Neural-network predictions for materials that may not exist.

With ML-r2SCAN, we obtain for Zn16AgCa2 (space group #160) a minimum principal-axis bare plasma energy ħω_p,min of 4.56 eV.

With ML-r2SCAN, we obtain for RuMnCaAs2 (space group #119) a minimum principal-axis bare plasma energy ħω_p,min of 2.44 eV.